According to ML-DFT-HSE06, Al1 O2 in C2/m, no. 12 has an optical dielectric constant of 2.95.

According to ML-DFT-HSE06, Ga3AlTeSe3 in Cm has an optical dielectric constant of 6.95.